ML-r2SCAN with HSE06 band edges predicts that a K interstitial in MoPaK2O6 in No. 139 (remark: further charges may be stable) has an ε(+/0) − Ev of 1.61 eV.
ML-r2SCAN+rVV10 gives ordered Cs1.5K0.5CuAs in No. 6 an effective mass (holes) of 1.98 m_0.
ML-r2SCAN+U+rVV10 gives W6PCl17 in No. 5 an estimated E_gap of 1.43 eV.
ML-r2SCAN+U predicts that MoV2ZrO6 in No. 146 has an effective mass (holes) of 11.2 m_0.